# Estimates from a network trained on simulations for materials that may not exist

When amorphous Ga38In30Sn16Se16 oxide is calculated with ML-r2SCAN (remark: a learned potential made the glass), the static dielectric constant is 13.1.